These calculated values have been blurred a little, so none is exact

According to approximate HSE06, Sn(i) in the +2 charge state in CaF2 in Fm-3m (fluorite-type) (remark: r2SCAN's barrier changed by -0.37 eV from the smaller supercell to the larger, so it may not be converged in the cell's size) has a migration barrier (in all three dimensions) of 2.97 eV.
At the approximate HSE06 level, Cu migration by the interstitial mechanism in Al2O3 in R-3c (corundum, charge +2, unpaired electrons: 1) shows an activation energy for migration (in all three dimensions) of 1.83 eV.
At the approximate HSE06 level, the 0 state of interstitially diffusing C in MoS2 in P63/mmc (bulk 2H) shows a rate-limiting migration barrier (within the (0 0 1) plane) of 2.26 eV.
According to approximate HSE06, Cu interstitial carrying total charge +1 in ZnSe (zinc-blende) has a kinetic barrier to long-range diffusion (in all three dimensions) of 0.15 eV.